About these data: all values are estimated by a machine-learned model of the named method and are neither calculated nor measured. Some random noise has been added.

The ML-r2SCAN number for the work of separation of Au(001) deposited over 13.7 Cl atoms per square nanometre on C-ended tungsten carbide-type WC(0001) (remark: not checked against measurements) is about 0.3 J/m².
The relaxed separation work (lower of the values for leaving the impurity on the film or on the substrate) that ML-r2SCAN+rVV10 assigns to the Ag(111)/rock salt-type TiN(001) interface after the addition of Cl impurities at 7.1e14 cm⁻² (remark: this method has passed no lab check, and failed one on pairs that react) is 1.1 J/m2.
In the case of Tl(0001) bonded to ζ-Fe2N-type W2C(101) with B impurities at 6.3e14 cm⁻² in between (remark: not checked against measurements), the work of separation after relaxation from ML-r2SCAN is 1.1 J/m².
For a system consisting of a layer of Pd(001) on a substrate of Sr-ended SrHfO3(101) (orthorhombic perovskite structure) with C at 6.0 atoms per nm² sandwiched between them (remark: this method failed a lab check: a work of adhesion's change between two substrates), the ML-r2SCAN+rVV10 relaxed film-substrate work of separation is 1.2 J/m2.
As for Co(0001) in contact with Ti-ended tetragonal perovskite-type PbTiO3(100) across an interface containing 1.2e15 N atoms per square centimetre (remark: not checked against measurements), the separation energy per unit area (after relaxation, impurity kept on the side that minimizes the energy) with ML-r2SCAN comes out at 0.57 J/m².
At the ML-r2SCAN level, the relaxed work of separation (cost per unit area of detaching the film, with the impurity on the more favourable face) for a film of Pd(001) on Al2O3(11-20) (corundum structure) with N at 0.44 monolayer coverage at the interface (remark: not checked against measurements) is 0.4 J/m².
Next is TiAl(101) on Pd-ended delafossite-type PdCoO2(0001) with 1.2e15 C atoms per square centimetre between them (remark: this method has passed no lab check, and failed one on pairs that react), where ML-r2SCAN+rVV10 puts the relaxed work of separation (impurity left on the energetically preferred surface) at about 3.9 J/m2.
For the relaxed adhesion energy (work per area to split the interface, minimized over which surface keeps the impurity) of the Rh(111)/CoSi(001) (FeSi structure) interface after the addition of 7.3 Cr atoms per square nanometre (remark: this method has passed no lab check, and failed one on pairs that react), ML-r2SCAN+rVV10 yields 4.7 J/m².
The short answer is that the ML-r2SCAN relaxed interfacial work of separation for the Rh(111)/BeAl2O4(100) (olivine structure) stack with 5.2 atoms of O per square nanometre between the layers (remark: not checked against measurements) is 1.03 J/m².
